Neural-network predictions for materials that may not exist (not first-principles results)

We ran ML-r2SCAN with HSE06 band edges on the silicon(100)–vanadium aluminum carbide interface, with Zr segregation (remark: this method failed a lab check) and found that its Schottky barrier height for electrons is 0.38 eV.

We ran ML-r2SCAN with HSE06 band edges on TaSn2 on BeTe(001) (remark: this method failed a lab check) and found that its Schottky barrier height for electrons is 1.90 eV.